Output of a DFT surrogate for known or invented materials.

formula; symmetry; functional; result
TaNi₄Rh(2 1 0) surface; F4̄3m, no. 216; ML-DFT-r2SCAN; specific surface energy 2.8 J/m²
La₄Ir₄Ge₃(0 1 0) surface; C2/c, no. 15; ML-DFT-r2SCAN; WF 3.1 eV